# Surrogate-model predictions for possibly hypothetical materials (not calculations)

Within ML-r2SCAN+rVV10 with HSE06 band edges, a Mg(0001)/BaTe3(001) Schottky contact (remark: this method failed a lab check) is found to have an electron barrier of 0.28 eV. Within ML-r2SCAN+rVV10 with HSE06 band edges, a LaSn3(111)/cubic CdS(110) Schottky contact (remark: this method failed a lab check) is found to have an electron barrier of 0.16 eV. Within ML-r2SCAN+rVV10 with HSE06 band edges, a LaRu2(111)/rhombohedral InSe(0001) Schottky contact (remark: this method failed a lab check) is found to have an electron barrier of 0.40 eV. Within ML-r2SCAN+rVV10 with HSE06 band edges, a Nb(110)/SnO2(100) Schottky contact, fit 2 (remark: this method failed a lab check) is found to have an electron barrier of -0.60 eV. Within ML-r2SCAN+rVV10 with HSE06 band edges, a PdSb2(100)/Ba2ZrO4(001) Schottky contact (remark: this method failed a lab check) is found to have an electron barrier of 2.10 eV. a Ca(111)/Lu2Si2O7(010) Schottky contact, fit 3 was studied in ML-r2SCAN+rVV10 with HSE06 band edges (remark: this method failed a lab check), where its electron barrier equals 1.30 eV. a hexagonal Co(10-10)/Li2O(111) Schottky contact was studied in ML-r2SCAN+rVV10 with HSE06 band edges (remark: this method failed a lab check), where its electron barrier equals 4.05 eV. an Ir(111)/monoclinic BiVO4(110) Schottky contact was studied in ML-r2SCAN+rVV10 with HSE06 band edges (remark: this method failed a lab check), where its electron barrier equals 1.00 eV. a Sn(101)/CaZrO3(010) Schottky contact was studied in ML-r2SCAN+rVV10 with HSE06 band edges (remark: this method failed a lab check), where its electron barrier equals 1.81 eV. Within ML-r2SCAN+rVV10 with HSE06 band edges, a PrPt2(110)/K2PdCl6(111) Schottky contact (remark: this method failed a lab check; 4f levels left out) is found to have an electron barrier of 0.18 eV. Within ML-r2SCAN+rVV10 with HSE06 band edges, a Pt(111)/BaSb2O6(10-11) Schottky contact (remark: this method failed a lab check) is found to have an electron barrier of 1.70 eV. Within ML-r2SCAN+rVV10 with HSE06 band edges, a V3Si(111)/Sr2NI(0001) Schottky contact (remark: this method failed a lab check) is found to have an electron barrier of 0.73 eV.